| formula | symmetry | theory | interband contribution to ε2 at 1.25 eV |
|---|---|---|---|
| Li2AgAl | F-43m, no. 216 | ML-r2SCAN meta-GGA | 5.90 |
| Mg2InN | R-3m | ML-r2SCAN meta-GGA | 11.2 |
| La2CaPd3As4 | P-4m2, no. 115 | ML-r2SCAN meta-GGA | 12.6 |
| Nb8AuSi2Sb4 | I-42m, no. 121 | ML-r2SCAN meta-GGA | 30.2 |
| Au4In7Bi | P-43m, no. 215 | ML-r2SCAN meta-GGA | 36.8 |
| TbRhSn | P-62m, no. 189 | ML-r2SCAN meta-GGA | 16.8 |
| La6Rh3Pt | P21/m, no. 11 | ML-r2SCAN meta-GGA | 27.2 |
| Ca3Cu6Ga5 | Immm, no. 71 | ML-r2SCAN meta-GGA | 28.7 |
| Y4NiAu5 | C2/m, no. 12 | ML-r2SCAN meta-GGA | 24.3 |
| WMn9 | P4/mmm, no. 123 | ML-r2SCAN meta-GGA | 27.5 |
| La16Mg4InRh | P21, no. 4 | ML-r2SCAN meta-GGA | 42.0 |
| MnPtAl | P63/mmc, no. 194 | ML-r2SCAN meta-GGA | 15.4 |
| Ti14Al7S3N10 | Cmmm, no. 65 | ML-r2SCAN meta-GGA | 30.4 |
| Mn5Pt21Au10 | C2/m | ML-r2SCAN meta-GGA | 44.9 |
| RhCuPt2 | P4/mmm, no. 123 | ML-r2SCAN meta-GGA | 46.1 |
| B3VO | Pm-3m, no. 221 | ML-r2SCAN meta-GGA | 23.3 |